Rough figures, taken from calculations and perturbed at random

{"compound": "bulk 2H-MoS2", "space_group": "P6_3/mmc, hexagonal", "system": "Cu_i migration, 1+ charge state", "method": "approximate DFT (r2SCAN)", "migration energy in the (0 0 1) plane [eV]": 0.45}
{"compound": "YF3", "space_group": "Pnma", "system": "O migration by the vacancy mechanism, orthorhombic, on F's site, paired with a vacancy of F, charge 0", "method": "approximate DFT (r2SCAN)", "3D migration barrier [eV]": 0.43}
{"compound": "ordered crystalline GaInO4Zn", "space_group": "P2/m, monoclinic", "system": "P_i migration, 5+ charge state", "method": "approximate DFT (r2SCAN)", "remark": "In r2SCAN a form with the displaced host atom further from the guest, or the host further rearranged, lies up to 0.3 eV below the lowest compact form", "barrier to migration in the [0 1 0] direction [eV]": 2.27}
{"compound": "zinc-blende BN", "space_group": "F-43m, cubic", "system": "vacancy-mediated sulfur diffusion on the nitrogen sublattice, 2+ charge state", "method": "approximate hybrid DFT (HSE06)", "3D migration barrier [eV]": 7.2}
{"compound": "monoclinic HfO2", "space_group": "P2_1/c, monoclinic", "system": "Li_i migration, 1+ charge state", "method": "approximate hybrid DFT (HSE06)", "migration energy in the (1 0 0) plane [eV]": 1.28}
{"compound": "hexagonal La2O3", "space_group": "P-3m1, trigonal", "system": "Mn_i migration, 3+ charge state, unpaired electrons: 4", "method": "approximate DFT (r2SCAN)", "remark": "The lowest form's or the saddle's largest moves, in the smaller cell and then in HSE06, add up to over 0.8 Å, so HSE06's value is less sure", "migration energy in the (0 0 1) plane [eV]": 1.24}
{"compound": "rock-salt CTi", "space_group": "Fm-3m, cubic", "system": "vacancy-mediated vanadium diffusion on the titanium sublattice", "method": "approximate DFT (r2SCAN)", "remark": "The search reached its limit of time before it had tried every likely hop, so a lower path is likelier than usual; The C atoms round a vacancy of Ti can bond to each other in many ways, of which a search meets only some", "3D migration barrier [eV]": 5.16}
{"compound": "Sc2O3", "space_group": "Ia-3", "system": "Zn migration by the vacancy mechanism, bixbyite, on Sc's site, paired with a vacancy of Sc, charge -4", "method": "approximate DFT (r2SCAN)", "remark": "The guest and the vacancy have formal charges of one sign, so they may repel, and be kept together only by the definition", "3D migration barrier [eV]": 2.2}
{"compound": "MgO", "space_group": "Fm-3m", "system": "Ga migration by the interstitial mechanism, rock-salt, charge +1", "method": "approximate hybrid DFT (HSE06)", "3D migration barrier [eV]": 1.53}
{"compound": "anatase O2Ti", "space_group": "I4_1/amd, tetragonal", "system": "Pd_i migration, 2+ charge state", "method": "approximate DFT (r2SCAN)", "3D migration barrier [eV]": 1.19}
{"compound": "β-Ga2O3", "space_group": "C2/m, monoclinic", "system": "Ge_i migration, 2+ charge state", "method": "approximate DFT (r2SCAN)", "barrier to migration in the [0 1 0] direction [eV]": 0.74}
{"compound": "Pt", "system": "H_i migration", "method": "approximate DFT (r2SCAN)", "3D migration barrier [eV]": 0.16}
{"compound": "monoclinic O2Zr", "space_group": "P2_1/c, monoclinic", "system": "N_i migration, 3+ charge state", "method": "approximate DFT (r2SCAN)", "migration energy in the (1 0 0) plane [eV]": 1.64}
{"compound": "GaP", "system": "vacancy-mediated magnesium diffusion on the gallium sublattice, 4- charge state", "method": "approximate hybrid DFT (HSE06)", "remark": "The guest and the vacancy have formal charges of one sign, so they may repel, and be kept together only by the definition; In r2SCAN a form with the empty site further from the guest, or the host further rearranged, lies up to 0.3 eV below the lowest compact form; The r2SCAN search in 216 sites also met a path whose top is at only about 1.8 eV", "3D migration barrier [eV]": 2.37}
{"compound": "SiGe", "space_group": "F-43m", "system": "F migration by the interstitial mechanism, ordered zinc-blende, charge +1", "method": "approximate DFT (r2SCAN)", "remark": "At the lowest form or the saddle a carrier is only weakly bound, and spreads over much of the supercell", "3D migration barrier [eV]": 1.34}
{"compound": "GaAs", "space_group": "F-43m", "system": "Hf migration by the interstitial mechanism, zinc-blende, charge +1, unpaired electrons: 3", "method": "approximate hybrid DFT (HSE06)", "remark": "The search reached its limit of time before it had tried every likely hop, so a lower path is likelier than usual; If the spin changes on the way, to 1 unpaired electrons, the barrier in r2SCAN could be as low as 0.88 eV", "3D migration barrier [eV]": 1.98}
{"compound": "WC-type NTa", "space_group": "P-6m2, hexagonal", "system": "vacancy-mediated gold diffusion on the tantalum sublattice", "method": "approximate DFT (r2SCAN)", "migration energy in the (0 0 1) plane [eV]": 2.96}